amorphous Ge₂₅S₁₂Te₆₃ by an ML model of a learned potential -> density 5.0 g/cm³
iron indium oxide FeInO₃ (R3̄) by ML-HSE06 -> electronic permittivity 4.9
Ge1 P3 Zr2 (C2/m) by ML-HSE06 -> estimated band gap 0.0 eV
barium tungstate (I4₁/a), migration of the barium vacancy, ion charge: 2, path: the easiest by ML-r2SCAN on a learned potential's paths -> migration barrier 1.5 eV